Values estimated by a neural network:

Task: estimate the ML-r2SCAN+rVV10 result for the (001) surface of SrAs2O4 (P21/c) (from the bulk band edges).
Answer: ionisation energy 5.78 eV

Task: estimate the ML-r2SCAN+rVV10 result for the (1 0 0) facet of monoclinic bismuth oxytelluride (Bi$_2$O$_2$Te) (C2/c) (from the bulk band edges).
Answer: ionisation energy 4.48 eV

Task: estimate the ML-HSE06 result for the (0001) surface plane of F6 Na1 Ru1 (R$\bar{3}$) (from the bulk band edges).
Answer: ionisation energy 10.58 eV

Task: estimate the ML-r2SCAN+rVV10 result for the (0 1 0) facet of monoclinic AgHg$_2$AlTe$_4$ (Pc) (from the bulk band edges).
Answer: ionisation energy 5.20 eV

Task: estimate the ML-r2SCAN+rVV10 result for the (1 1 $\bar{3}$) facet of monoclinic Cs$_2$NiP$_2$S$_6$ (P2$_1$/c) (from the bulk band edges).
Answer: ionisation energy 5.10 eV

Q: What does ML-r²SCAN give for the (11-20) surface of BSb (P63mc) (from the bulk band edges)?
A: The ionisation energy is 4.39 eV.

Task: estimate the ML-HSE06 result for the (1 0 0) facet of cubic cesium fluoride (CsF) (Fm$\bar{3}$m) (from the bulk band edges).
Answer: ionisation energy 6.77 eV

Task: estimate the ML-r2SCAN+rVV10 result for the (010) surface of WMoSe4 (Amm2) (from the bulk band edges).
Answer: ionisation energy 5.17 eV